ML estimates for known or invented materials

## amorphous SiSe (atomic ratio Si:Se = 31:69)
ML-r2SCAN+rVV10 results
remark: a learned potential made the glass
density: 3.28 g/cm³

## amorphous Cu47Zr36Ta17 oxide
ML-r2SCAN+rVV10 results
remark: a learned potential made the glass
density: 6.27 g/cm³

## amorphous CoTa (atomic ratio Co:Ta = 95:5)
ML-r²SCAN results
remark: a learned potential made the glass
density: 9.59 g/cm³

## amorphous Si39Al23Zn21B17 oxide
ML-r2SCAN+rVV10 results
remark: a learned potential made the glass
density: 2.87 g/cm³

## amorphous As11In22Ag6Te61
ML-r2SCAN+rVV10 results
remark: a learned potential made the glass
density: 5.86 g/cm³

## amorphous In₁₄.₇Si₈.₅Sn₇.₇Ga₅.₉O₆₃.₂
ML-r2SCAN+rVV10 results
remark: a learned potential made the glass
density: 5.53 g/cm³

## amorphous NiCoBP (atomic ratio Ni:Co:B:P = 66:3:12:19)
ML-r²SCAN results
remark: a learned potential made the glass
density: 7.70 g/cm³

## amorphous W84Hf14La2 oxide
ML-r2SCAN+rVV10 results
remark: a learned potential made the glass
density: 5.69 g/cm³